{"formula": "Lu5Y5Pt8Cu2S2Sb8", "sg": "I-4, #82", "xc": "ML-r2SCAN", "formation enthalpy [eV per atom]": -1.3}
{"formula": "BiTeSe4", "sg": "P-62m, #189", "xc": "ML-r2SCAN", "formation enthalpy [eV per atom]": 0.0}